Neural-network predictions for real and hypothetical materials (not simulated directly):

compound & space group & case & functional & remark & result \\
\hline
C$_{8}$H$_{12}$CuN$_{18}$Se$_{6}$ & P$\bar{1}$, No. 2 & - & ML-HSE06 & - & predicted electronic band gap 2.15 eV \\
Yb$_{2}$CrO$_{6}$ & Pca2$_{1}$, No. 29 & - & ML-r2SCAN+U & - & predicted electronic band gap 0.97 eV \\
Ge$_{7}$Si$_{25}$ & P1, No. 1 & silicon vacancy & ML-DD-RSH-CAM & further charges may be stable & acceptor ionization energy (0/-1) 0.61 eV \\
amorphous As48Si13Te39 & - & - & ML-r2SCAN with HSE06's shift & a learned potential made the glass; this method failed a lab check & predicted Tauc bandgap E$_{g}$ 0.85 eV \\